Machine-learning estimates, not calculations

With surrogate r2SCAN+rVV10, we obtain for Fm-3m Ca(110) on Fd-3m Mg2GeO4(110) (remark: this method failed a lab check: work of separation) a work of separation of 2.92 J/m². With surrogate r2SCAN+rVV10, we obtain for CaPtO3(110) with a PbF2(111) overlayer a work of separation of 1.24 J/m². With surrogate r2SCAN+rVV10, we obtain for LaCrO3(100) with an InAs(110) overlayer a work of separation of 1.01 J/m². With surrogate r2SCAN+rVV10, we obtain for R-3m Ba3P2O8(01-15) on F-43m ZnS(100) a work of separation of 0.78 J/m². With surrogate r2SCAN+rVV10, we obtain for LaCd(110) with a TiTe2(0001) overlayer a work of separation of 1.49 J/m². Calculations on ε-GaSe(0001) with a ScAs(100) overlayer with surrogate r2SCAN+rVV10 (remark: this method failed a lab check: work of separation) yield a work of separation of 0.27 J/m². Calculations on Na2S(111) with a TaIr3(111) overlayer with surrogate r2SCAN+rVV10 (remark: this method failed a lab check: work of separation) yield a work of separation of 0.72 J/m². Calculations on a film of Ir(001) on TaN-terminated TaN(10−11) (tungsten carbide type) with surrogate r2SCAN+rVV10 (remark: this method has passed no lab check, and failed one on pairs that react) yield a work of separation of 4.65 J/m². With surrogate r2SCAN+rVV10, we obtain for CoGa(110) with a NiSb2(010) overlayer a work of separation of 1.74 J/m². Calculations on MgAl2C2(0001) with a BaAl2O4(0001) overlayer with surrogate r2SCAN+rVV10 yield a work of separation of 1.72 J/m². With surrogate r2SCAN+rVV10, we obtain for NiTiO3(0001) with an ErSb(100) overlayer (remark: this method failed a lab check: work of separation) a work of separation of 1.71 J/m². Calculations on MoP(10-11) with an YGa2(10-11) overlayer with surrogate r2SCAN+rVV10 yield a work of separation of 2.66 J/m². With surrogate r2SCAN+rVV10, we obtain for HfSiO4(100) with a RhSi(110) overlayer (remark: this method failed a lab check: work of separation) a work of separation of 0.81 J/m². With surrogate r2SCAN+rVV10, we obtain for cubic ZnS(110) with a MgPd(111) overlayer (remark: this method failed a lab check: work of separation) a work of separation of 1.4 J/m². Calculations on Th3P4(110) with a PdTe(0001) overlayer with surrogate r2SCAN+rVV10 (remark: this method failed a lab check: work of separation) yield a work of separation of 2.07 J/m². With surrogate r2SCAN+rVV10, we obtain for NdPt2(111) with an YGa2(0001) overlayer a work of separation of 2.94 J/m². With surrogate r2SCAN+rVV10, we obtain for Hf(10-10) with a NbPd3(112) overlayer a work of separation of 4.24 J/m². With surrogate r2SCAN+rVV10, we obtain for SrO(100) with a Rb2Se(110) overlayer a work of separation of 0.32 J/m². With surrogate r2SCAN+rVV10, we obtain for SrNb2O6(011) with a Sc5Ge3(10-10) overlayer (remark: this method failed a lab check: work of separation) a work of separation of 2.02 J/m². Calculations on CsH(100) with a hexagonal NbN(10-10) overlayer with surrogate r2SCAN+rVV10 (remark: this method failed a lab check: work of separation) yield a work of separation of 0.5 J/m². With surrogate r2SCAN+rVV10, we obtain for a film of Ru(0001) on rock salt-type LiCl(001) (remark: this method failed a lab check: a work of adhesion's change between two substrates) a work of separation of 0.53 J/m². With surrogate r2SCAN+rVV10, we obtain for monoclinic HfO2(10-1) with a MgSiN2(100) overlayer a work of separation of 2.42 J/m². Calculations on Fm-3m LaSb(100) on Fd-3m ScNi2(100) with surrogate r2SCAN+rVV10 yield a work of separation of 2.4 J/m². Calculations on a film of CuZn(110) on rutile-type IrO2(100) with surrogate r2SCAN+rVV10 (remark: this method has passed no lab check, and failed one on pairs that react) yield a work of separation of 2.7 J/m².